Al2Rb2Ge3O10 (#43), at 300 K / ML-r²SCAN / phonon frequency below which 90% of the heat is carried 424 cm⁻¹